Q: What does ML-DFT (r2SCAN) give for In4MoN5 (Immm)?
A: The bulk modulus (K) is 190 GPa.

Q: What does ML-DFT (r2SCAN) give for Al$_{5}$LaRh (P4/mmm)?
A: The bulk modulus (K) is 91 GPa.

Task: estimate the ML-DFT (r2SCAN) result for ZnIn2TeO6 (C2/c).
Answer: bulk modulus (K) 98 GPa

Q: What does ML-DFT (r2SCAN) give for Cr3CoP4 (Pm)?
A: The bulk modulus (K) is 110 GPa.

Task: estimate the ML-DFT (r2SCAN) result for CGe$_{6}$Nb$_{10}$ (P-31m).
Answer: bulk modulus (K) 198 GPa

Task: estimate the ML-DFT (r2SCAN) result for GeHfZr$_{2}$ (Cmcm).
Answer: bulk modulus (K) 118 GPa

Q: What does ML-DFT (r2SCAN) give for CuRh$_{4}$SbY$_{10}$ (I4/mcm)?
A: The bulk modulus (K) is 67 GPa.

Task: estimate the ML-DFT (r2SCAN) result for LaO$_{9}$Ta$_{3}$ (C2/m).
Answer: bulk modulus (K) 200 GPa

Task: estimate the ML-DFT (r2SCAN) result for AsCrLaO (P4/nmm).
Answer: bulk modulus (K) 79 GPa

Q: What does ML-DFT (r2SCAN) give for Ca$_{3}$CoIr$_{2}$ (P-3m1)?
A: The bulk modulus (K) is 64 GPa.

Q: What does ML-DFT (r2SCAN) give for Ga$_{5}$Hf$_{5}$Mg$_{3}$Sc$_{2}$ (P3m1)?
A: The bulk modulus (K) is 93 GPa.

Task: estimate the ML-DFT (r2SCAN) result for CdO$_{9}$P$_{3}$ (P4bm).
Answer: bulk modulus (K) 41 GPa

Task: estimate the ML-DFT (r2SCAN) result for Ge$_{2}$H$_{2}$O$_{6}$Sr (C2/c).
Answer: bulk modulus (K) 70 GPa

Task: estimate the ML-DFT (r2SCAN) result for CuPd$_{2}$ (Immm).
Answer: bulk modulus (K) 178 GPa

Q: What does ML-DFT (r2SCAN) give for Ag$_{2}$Al$_{4}$AuSnSr$_{2}$ (P-4m2)?
A: The bulk modulus (K) is 66 GPa.

Task: estimate the ML-DFT (r2SCAN) result for InAu3Sc4O12 (Im-3).
Answer: bulk modulus (K) 191 GPa

Q: What does ML-DFT (r2SCAN) give for Be$_{2}$F$_{7}$KLi$_{2}$ (P2$_{1}$/c)?
A: The bulk modulus (K) is 32 GPa.

Q: What does ML-DFT (r2SCAN) give for Mg2HfCo4Cu (P4/mmm)?
A: The bulk modulus (K) is 107 GPa.

Task: estimate the ML-r²SCAN+rVV10 result for BiSr$_{10}$TaTe$_{14}$Y$_{2}$ (P4/mmm).
Answer: bulk modulus (K) 41 GPa

Q: What does ML-r²SCAN+rVV10 give for SiHfSe3 (P21/m)?
A: The bulk modulus (K) is 23 GPa.

Q: What does ML-DFT (r2SCAN) give for Hf8Al3CuSi7Ni16 (P63/mmc)?
A: The bulk modulus (K) is 190 GPa.

Q: What does ML-r²SCAN+rVV10 give for SSe$_{3}$Sn$_{2}$ (Pmn2$_{1}$)?
A: The bulk modulus (K) is 27 GPa.

Task: estimate the ML-r²SCAN+U result for O$_{18}$RuSr$_{2}$Ta$_{4}$Ti$_{3}$ (P3m1).
Answer: bulk modulus (K) 181 GPa

Task: estimate the ML-DFT (r2SCAN) result for Pb2SiO4 (P21/c).
Answer: bulk modulus (K) 37 GPa

Q: What does ML-DFT (r2SCAN) give for GePd$_{2}$Tm (P6$_{3}$/mmc)?
A: The bulk modulus (K) is 128 GPa.

Task: estimate the ML-DFT (r2SCAN) result for Al$_{3}$V$_{2}$Zn$_{3}$ (P-6m2).
Answer: bulk modulus (K) 110 GPa

Q: What does ML-DFT (r2SCAN) give for SrTi2Al2Cd (R3m)?
A: The bulk modulus (K) is 65 GPa.

Task: estimate the ML-DFT (r2SCAN) result for TiZn2 (Fd-3m).
Answer: bulk modulus (K) 120 GPa

Task: estimate the ML-DFT (r2SCAN) result for Ti3Pt4Ag2 (C2/m).
Answer: bulk modulus (K) 182 GPa

Q: What does ML-DFT (r2SCAN) give for La2Y3Rh2 (C2/m)?
A: The bulk modulus (K) is 46 GPa.

Q: What does ML-r²SCAN+rVV10 give for Ag$_{8}$Sc$_{3}$Se$_{12}$Zr (C2/m)?
A: The bulk modulus (K) is 54 GPa.

Q: What does ML-DFT (r2SCAN) give for CaCuO$_{4}$ (P-1)?
A: The bulk modulus (K) is 68 GPa.